# ML estimates for possibly hypothetical materials (not simulated directly)

With ML-r2SCAN, we obtain for the (001) surface of Th8AlInC8N2 [P21] an ionization potential of 3.20 eV.